Machine-learning estimates, not calculations

α-Al2O3 [R-3c], nearest-neighbour pair of Sr occupying one Al site and a single Li atom replacing Al
functional: surrogate HSE06
charge-conserving binding energy for Li_Al(+1) + Sr_Al(+1) → Li_Al–Sr_Al(+2): 1.63 eV

cubic BAs, one Be atom in place of a host B atom and a single Mn interstitial side by side
functional: surrogate HSE06
remark: shallow levels aren't counted
thermodynamic charge transition level (0/-1) from the valence band: 1.82 eV

C [Fd-3m], vacancy on the C site next to an extra, interstitial F atom
functional: estimated HSE06
binding energy for v_C(-1) + F_i(-1) → v_C–F_i(-2): 2.84 eV

monoclinic HfO2 [P21/c], one Cr atom in an interstitial position next to one N atom in place of a host O atom
functional: ML-HSE06
remark: shallow levels aren't counted
-1/-2 thermodynamic level below the CBM: 0.44 eV